{"compound": "B6 Br2 Cl4 O9 Sn3", "space_group": "Pm", "method": "ML-DFT-r2SCAN", "static dielectric constant": 10.6}
{"compound": "Mg2Al2I3S", "space_group": "C2", "method": "ML-r²SCAN and r²SCAN+rVV10", "static dielectric constant": 7.1}
{"compound": "Al1 Ga1 S5 V2", "space_group": "P3m1", "method": "ML-r²SCAN+rVV10 and PBEsol+U", "static dielectric constant": 9.7}
{"compound": "Cu1 S12 Sb3 Si4", "space_group": "R-3", "method": "ML-r²SCAN+rVV10", "static dielectric constant": 16.2}
{"compound": "O4 P1 Rb1 Sn1", "space_group": "P2_1/m", "method": "ML-DFT-r2SCAN", "static dielectric constant": 9.1}
{"compound": "Mn2 O8 S3", "space_group": "C2/c", "method": "ML-r²SCAN+U, with HSE06's ε∞", "static dielectric constant": 7.0}
{"compound": "C3H7NO2S (cysteine)", "space_group": "P2_1/c", "method": "ML-r²SCAN and r²SCAN+rVV10", "static dielectric constant": 3.98}
{"compound": "BaZnO2", "space_group": "P3121", "method": "ML-r²SCAN+U and HSE06", "static dielectric constant": 13.2}
{"compound": "Li2 Pb1 S6 Sc2", "space_group": "Cc", "method": "ML-DFT-r2SCAN", "static dielectric constant": 23.9}
{"compound": "Al1 Cs6 Sb3", "space_group": "P6_3/mmc", "method": "ML-r²SCANh", "static dielectric constant": 11.0}
{"compound": "Ni3 O9 Ta2 Zn1", "space_group": "P-3m1", "method": "ML-r²SCANh", "static dielectric constant": 21.5}
{"compound": "Ag1 Nd2 Rb1 S4", "space_group": "Cmcm", "method": "ML-r²SCAN and r²SCAN+rVV10", "static dielectric constant": 14.1}
{"compound": "Ag2 Al1 B1 O4", "space_group": "Pca2_1", "method": "ML-DFT-r2SCAN", "static dielectric constant": 10.1}
{"compound": "C9H10CoO9", "space_group": "P-1", "method": "ML-r²SCAN+U and HSE06", "static dielectric constant": 4.74}
{"compound": "PrVO4 (praseodymium vanadate)", "space_group": "C2/m", "method": "ML-DFT-HSE06", "static dielectric constant": 11.1}
{"compound": "F2 In2 O8 S1 Se1", "space_group": "C2/m", "method": "ML-DFT-r2SCAN", "static dielectric constant": 7.0}
{"compound": "Ba1 Cu4 O17 P4 Pb1", "space_group": "P42_12", "method": "ML-r²SCAN and HSE06", "static dielectric constant": 9.7}
{"compound": "O12 S4 Sr1 Y2", "space_group": "P-1", "method": "ML-r²SCANh", "static dielectric constant": 8.7}
{"compound": "Cr3 O11 S1 Sn1 W1", "space_group": "Cmmm", "method": "ML-r²SCAN+U and HSE06", "static dielectric constant": 14.8}
{"compound": "Br5 Cl5 Po4 Te6", "space_group": "C2/m", "method": "ML-HSEsol", "static dielectric constant": 24.1}
{"compound": "Cl6 Co1 Mg1 Pd1", "space_group": "P4/m", "method": "ML-r²SCAN+U and HSE06", "static dielectric constant": 6.55}
{"compound": "La2 S5 Sn1", "space_group": "C2/c", "method": "ML-r²SCAN and HSE06", "static dielectric constant": 21.3}
{"compound": "As1 Mn1 O5 Sb1", "space_group": "P-1", "method": "ML-r²SCAN+U and HSE06", "static dielectric constant": 12.0}
{"compound": "Lu2 O5 Zn2", "space_group": "P2_1/c", "method": "ML-r²SCANh", "static dielectric constant": 13.1}